A fitted model's guesses for known or invented materials (not calculations).

Calculations on the Hf(0001)/BiOCl monolayer junction with ML-r2SCAN+rVV10 yield an unrelaxed work of separation W_sep of 3.92 J/m^2.
Calculations on a dilute Mn solute in Rh [Fm-3m] with ML-r²SCAN yield a dissolution energy from the elemental solute of -0.84 eV.
With ML-r²SCAN, we obtain for Co4PdRh [No. 216] a predicted energy band gap of 0.00 eV.
With ML-r2SCAN+rVV10, we obtain for AsLiO4Sr(10-10) [No. 159] a valence band maximum below the vacuum level of 5.80 eV.
With ML-r2SCAN+rVV10 with HSE06 band edges, we obtain for the Re(10-10)/HfSe2 monolayer junction (remark: this method failed a lab check) an electron injection barrier of 0.34 eV.
With ML-r2SCAN+rVV10, we obtain for a neutral As vacancy in NaMgAs [P4/nmm] (As-rich) a formation energy of 3.99 eV.
With ML-r²SCAN, we obtain for MgPtRhZr [No. 216] a plasma frequency of 5.82 eV.
With ML-r²SCAN, we obtain for amorphous SiO2/HfO2 with a mixed-oxide dipole layer (75% Mg, 25% V) (remark: a learned potential made the glass; this method failed a lab check; the HfO2 is largely crystalline) a Vth change of -0.272 V.
With ML-r²SCAN, we obtain for C8Mg3N8Si12Zn [No. 18] an isotope-pure κph at T = 300 K, averaged over directions (BTE, r2SCAN) of 56 W/(m K).
Calculations on Ag2F(01-11) (P-3m1) deposited on Mg2Ge(110) (Fm-3m) with ML-r2SCAN+rVV10 (remark: this method failed a lab check) yield a W_sep of 1.87 J/m^2.
Calculations on Ti3Mo26Au3 [C2/m] with ML-GGA-PBEsol yield a bulk resistivity at room temperature of 31.4 μΩ-cm.
With ML-RPBE, we obtain for the (01-12) surface of Sc8PtBr2N7 [R-3m] a H adsorption energy (RPBE) of -0.64 eV.
Calculations on samarium on the manganese site (Sm_{Mn}) in AsCa2MnN [No. 123] with ML-r2SCAN with HSE06 band edges (remark: further charges may be stable; 4f levels left out) yield a transition level ε(0/+) measured from the VBM of 0.76 eV.
Calculations on Cs2BaPaS4 [P2/m] with ML-HSE yield a predicted energy band gap of 1.95 eV.
With ML-r2SCAN+rVV10 with HSE06 band edges, we obtain for Bi2GeO5(100) (Cmc2_1) grown on GaSe(0001) (P-6m2) a valence band step from the substrate to the film of -2.20 eV.
Calculations on VCoSi in contact with c-BN(110) with ML-r²SCAN yield a γ_int of 4.31 J/m^2.
With an ML model of the study of adsorption in HSE06+D4 (starting from r2SCAN's structures), we obtain for Cu4In2SeSiTe8(110) [No. 8] a sulfur adsorption energy E_ads at the HSE06-D4 level of 0.01 eV.
With ML-r2SCAN+rVV10, we obtain for La3S8Tl4Y [No. 166] a modulus of rigidity (G) of 23.4 GPa.
With ML-r2SCAN+U, we obtain for Br3H4NV [No. 87] a bulk modulus B0 of 16.9 GPa.
With ML-r²SCAN, we obtain for the C_H + H_C antisite pair in C12H9BrO [No. 9] (charge: 0) an energy required to interchange two atoms on nearby lattice sites of 1.05 eV.
Calculations on gold vacancy hopping in AuZn [No. 194] (path: the easiest) with ML-r2SCAN on a learned potential's paths yield an activation barrier for hopping of 0.61 eV.
With ML-r2SCAN+rVV10, we obtain for Cu6GeP [No. 187] a formation energy from the elements of -0.01 eV/atom.
Calculations on (In2O3)0.198(ZnO)0.347(SiO2)0.311(HfO2)0.144 glass with ML-r²SCAN (remark: a learned potential made the glass) yield a zero-frequency dielectric constant of 12.2.
With ML-r²SCAN, we obtain for Li3Mg2S8VZn2 [No. 2] a static relative permittivity of 9.4.
With ML-r²SCAN, we obtain for the (110) surface of Mg3Ga2P4 [Ccce] a γ_surf of 0.68 J/m^2.
Calculations on B2NiO6Pu(001) [No. 14] (from the bulk band edges) with ML-r2SCAN+U yield a valence band maximum below the vacuum level of 6.23 eV.
With ML-r²SCAN, we obtain for potassium zinc fluoride [No. 221] an ε_inf of 2.26.
Calculations on barium orthoborate(10-11) [No. 167] (from the bulk band edges) with ML-r²SCAN yield a valence band maximum below the vacuum level of 4.05 eV.
With ML-r²SCAN, we obtain for a single sulfur impurity atom in tantalum [No. 194] a dissolution energy from the elemental solute of -0.28 eV.
Calculations on B3Pd2Sr(112) [No. 63] with ML-r²SCAN yield a work function of 3.63 eV.
With ML-r²SCAN, we obtain for Ag2O8Te3(010) [No. 2] a γ_surf of 0.34 J/m^2.
Calculations on S16SrZn15 [No. 4] with ML-r²SCAN yield an effective mass (holes) of 1.42 m₀.